Formula & Space group & Theory & Result \\
\hline
KV5S10 & P-1 & ML-r2SCAN & crystal binding energy relative to isolated atoms 4.5 eV per atom \\
ScRh2Se4 & Fd-3m & ML-r2SCAN & ε″(633 nm) 11 \\